Rough figures, taken from calculations and perturbed at random

approximate HSE06 run on 4H-SiC, silicon vacancy beside a Ge_Si substitution (remark: Ge_Si–v_Si(-4) may not be converged; Ge_Si–v_Si can rearrange into a lower defect; at or just beyond a band edge in HSE06) finished: transition level above valence band (-3/-4) = 2.8 eV